Estimates, from a fitted model

# ML-estimated lattice constant a [Å]; ML-estimated temperature of fusion [kelvins]; ML-estimated enthalpy of formation ΔH_f [eV/atom]; ML-estimated bulk modulus [GPa]
hexagonal Cs<sub>6</sub>S<sub>4</sub>Sn [P6<sub>3</sub>mc] 11.1 955 -1.19 15.6
cubic Co<sub>3</sub>Mn<sub>4</sub>CaO<sub>12</sub> [Im-3] 7.7 1677 -1.91 209
hexagonal SnCoSc [P6<sub>3</sub>mc] 6.28 1549 -0.57 107
tetragonal MnWGe [I4<sub>1</sub>md] 5.11 1654 -0.11 189
hexagonal FeAs<sub>4</sub>Se<sub>8</sub> [P6<sub>3</sub>/mmc] 6.01 717 -0.18 29.9
cubic Ti<sub>3</sub>Rb<sub>4</sub>Al<sub>3</sub>BrO<sub>12</sub> [P-43n] 8.3 1582 -2.99 51
Mn2Si2Se [I4/mmm] 4.18 1323 -0.39 96
tetragonal GaNiLaO [P4/nmm] 4.09 1571 -1.78 109